Estimated by a model fitted to DFT

compound  theory  work of separation (WoS) [J/m2]
orthorhombic Y4C5(110)/trigonal Sb2Te(0001) stack  ML-r2SCAN+rVV10  1.01